Estimates only: a machine-learned model predicted what each named method would give, and no value below is a calculation or measurement. Some random noise has been added.

The table lists the estimated r2SCAN+rVV10 relaxed work of separation (impurity left on the energetically preferred surface) for In(101) on Al-ended 211 MAX-type V2AlC(0001) with an amount of B equivalent to 1/4 ML trapped beneath the film (remark: this method has passed no lab check, and failed one on pairs that react) as about 1.6 J/m2.
When Mo(110) on Ti-ended PbTiO3(100) (tetragonal perovskite structure) with C at 6.1 atoms per nm² trapped beneath the film (remark: not checked against measurements) is treated with estimated r2SCAN, the relaxed work of separation is 0.88 J/m2.
The table lists the estimated r2SCAN+rVV10 impurity-modified work of separation for In(101)/VSi-ended A15-type V3Si(001) with F at 0.33 monolayer coverage between film and substrate (remark: this method has passed no lab check, and failed one on pairs that react) as about 1.37 J/m².
This section concerns the Au(001)/ZrSiO4(101) (zircon structure) boundary decorated with 6.8e14 Zr atoms per square centimetre (remark: not checked against measurements), whose relaxed separation work (lower of the values for leaving the impurity on the film or on the substrate) in estimated r2SCAN is 1.95 J/m².
This section concerns the Cr(110)/YOF(0001) (rhombohedral oxyfluoride structure) interface after the addition of 13.1 atoms of B per square nanometre (remark: not checked against measurements), whose relaxed work of adhesion in estimated r2SCAN is 0.19 J/m2.
Here the relaxed separation energy per unit area for the Pt(111)/CaF2(111) (fluorite structure) boundary decorated with 1.0e15 atoms/cm² of Al (remark: this method failed a lab check: a work of adhesion's change between two substrates) is given by estimated r2SCAN+rVV10 as 0.4 J/m².
Estimated relaxed film-substrate work of separation for the Cr(110)/rock salt-type TaN(001) boundary decorated with a sheet density of 8.7e14 N atoms per cm² (remark: this method has passed no lab check, and failed one on pairs that react) (estimated r2SCAN+rVV10): 3.12 J/m2.
Method: estimated r2SCAN+rVV10; property: relaxed interfacial work of separation; structure: a layer of Mo(110) on a substrate of Mo-ended SrMoO3(001) (cubic perovskite structure) with 0.33 ML of Si sandwiched between them (remark: this method has passed no lab check, and failed one on pairs that react); value: about 1.85 J/m².
Within the estimated r2SCAN+rVV10 approximation, the relaxed film-substrate work of separation for the interface between W(110) and Mo-ended CuAl2-type Mo2B(001) containing 4.9 atoms of Cr per square nanometre (remark: this method has passed no lab check, and failed one on pairs that react) takes the value 5.1 J/m².
For a film of Ir(111) on Sr-ended SrHfO3(010) (orthorhombic perovskite structure) with P at an areal density of 10.0 nm^-2 at the interface (remark: not checked against measurements), we find the estimated r2SCAN work of separation to be about 0.32 J/m2.
Within estimated r2SCAN, the relaxed separation energy per unit area for Al(001)/aluminium diboride-type MgB2(10-11) with an amount of O equivalent to 1.12 ML between film and substrate (remark: not checked against measurements) comes to about 0.3 J/m².
For Ga(010) on SiC(11-20) (4H structure) with H at a dose of 1.0e15 cm^-2 trapped beneath the film (remark: not checked against measurements), estimated r2SCAN gives the work of separation as 0.80 J/m2.
For the Ti(0001)/Ga-ended Ti2GaC(0001) (211 MAX structure) interface after the addition of an amount of C equivalent to 0.43 ML (remark: this method has passed no lab check, and failed one on pairs that react), the impurity-modified work of separation expected from estimated r2SCAN+rVV10 is 3.69 J/m2.
Here the relaxed adhesion energy (work per area to split the interface, minimized over which surface keeps the impurity) for the TiN(001)/Si2N2O(110) (sinoite structure) interface after the addition of 1/3 ML of F (remark: this method failed its lab check) is given by estimated r2SCAN+rVV10 as 1.5 J/m².
Note on FeB-type TiSi(110) coated with Zr(0001), with C at 0.80 monolayer coverage at the boundary (remark: this method has passed no lab check, and failed one on pairs that react): impurity-modified work of separation with estimated r2SCAN+rVV10 is about 2.5 J/m2.
With exchange and correlation described by estimated r2SCAN+rVV10, the work of separation (relaxed separated slabs minus the joined interface, per unit area, with the impurity on its preferred side) for the Pd(001)/baddeleyite-type HfO2(111) junction incorporating 1.0e15 P atoms per square centimetre (remark: this method failed a lab check: a work of adhesion's change between two substrates) is about 0.8 J/m².
